crystal; symmetry; theory; valence band maximum below the vacuum level [eV]
BaSrYTaO₆(101); #7; ML-r2SCAN+rVV10; 4.34